Estimated by a model fitted to DFT

| crystal | method | remark | work of separation [J/m²] |
|---|---|---|---|
| HfW2(110)/Si3Ge(112) [diamond structure (110)] interface | ML-r2SCAN+rVV10 | this method failed a lab check: work of separation | 4.91 |
| HfSi2(021)/CuInSe2(101) interface | ML-r2SCAN+rVV10 | this method failed a lab check: work of separation | 1.03 |
| P4/mbm Mo3B2(110) on Im-3m Ra(110) | ML-r2SCAN+rVV10 | - | 2.14 |
| P63/mmc Tl(0001) on R-3m Ti8C5(0001) | ML-r2SCAN+rVV10 | - | 2.43 |
| Ta2Si(101)/AuZn(100) interface | ML-r2SCAN+rVV10 | - | 3.45 |
| MnGa(001)/PdTe(10-10) interface | ML-r2SCAN+rVV10 | - | 2.34 |
| SrTl(111)/TaMoN(001) interface | ML-r2SCAN+rVV10 | - | 1.22 |
| P63/mmc Pt2Si3(0001) on Fm-3m Ag(100) | ML-r2SCAN+rVV10 | - | 1.92 |
| Dy2O3(110)/CuBS2(101) interface | ML-r2SCAN+rVV10 | - | 1.3 |
| Fm-3m Au(100) on F-43m BeSe(100) | ML-r2SCAN+rVV10 | this method failed a lab check: work of separation | 1.08 |
| Pa-3 MgTe2(100) on Pnnm RuSb2(101) | ML-r2SCAN+rVV10 | - | 1.08 |
| Pbam Bi2Al4O9(001) on Pa-3 RuS2(100) | ML-r2SCAN+rVV10 | - | 0.65 |
| MoSi2(001)/SiO2(001) (P41212) interface | ML-r2SCAN+rVV10 | this method failed a lab check: work of separation | 2 |
| β-W(110)/Zr5Te6(11-20) interface | ML-r2SCAN+rVV10 | - | 3.03 |
| Pd(111)/Nb5Se4(110) interface | ML-r2SCAN+rVV10 | - | 2.48 |
| CuMnAs(001)/ScGe2(001) interface | ML-r2SCAN+rVV10 | - | 2.72 |
| Ni(100)/hexagonal NbN(10-10) interface | ML-r2SCAN+rVV10 | - | 3.2 |
| RhSi(110)/NaI(100) interface | ML-r2SCAN+rVV10 | this method failed a lab check: work of separation | 0.34 |
| Tl(0001)/TiGe2(010) interface | ML-r2SCAN+rVV10 | - | 1.07 |
| YNi2(110)/CsF(110) interface | ML-r2SCAN+rVV10 | this method failed a lab check: work of separation | 1.09 |
| HfSi(001)/TiO(001) interface | ML-r2SCAN+rVV10 | - | 2.3 |
| Nb3Ge(100)/PaAs2(001) interface | ML-r2SCAN+rVV10 | - | 2.45 |
| InBi(001)/MgSb2O6(001) interface | ML-r2SCAN+rVV10 | this method failed a lab check: work of separation | 1.28 |
| Co2Si(001)/LiGa(110) interface | ML-r2SCAN+rVV10 | - | 2.65 |
| FePd(001)/GaAs(110) interface | ML-r2SCAN+rVV10 | this method failed a lab check: work of separation | 2.27 |
| Po(100)/PtSe2(0001) interface | ML-r2SCAN+rVV10 | - | 0.51 |
| HgCdTe2(001) [zincblende (100)]/Ca3SnO(110) interface | ML-r2SCAN+rVV10 | - | 1.19 |
| F-43m BP(100) on F-43m ThNiSn(100) | ML-r2SCAN+rVV10 | - | 2.85 |
| AlB2(10-12)/Mg3NF3(100) interface | ML-r2SCAN+rVV10 | this method failed a lab check: work of separation | 1.56 |
| YZn(110)/FePt(100) interface | ML-r2SCAN+rVV10 | - | 3.59 |
| NaMgF3(001)/Cu3VSe4(110) interface | ML-r2SCAN+rVV10 | - | 0.64 |
| cubic La(111)/SnSe(100) (Pnma) interface | ML-r2SCAN+rVV10 | this method failed a lab check: work of separation | 1.75 |